ML-r²SCAN+rVV10 gives Cs<sub>3</sub>Sc<sub>7</sub>S<sub>12</sub> (space group No. 157) (remark: without LO-TO splitting) a highest Γ-point phonon frequency of 382 cm-1.
ML-DFT-r2SCAN predicts that hexagonal CsScF4 (cesium scandium fluoride) (space group P-62m, No. 189) (remark: without LO-TO splitting) has a highest Γ-point phonon frequency of 562 cm-1.
ML-DFT-r2SCAN predicts that monoclinic CaYGe3 (calcium yttrium germanide) (space group P21/m, No. 11) (remark: without LO-TO splitting) has a highest Γ-point phonon frequency of 242 cm-1.
ML-DFT-r2SCAN predicts that Rb<sub>6</sub>Be<sub>8</sub>O<sub>11</sub> (space group No. 2) (remark: without LO-TO splitting) has a highest Γ-point phonon frequency of 1133 cm-1.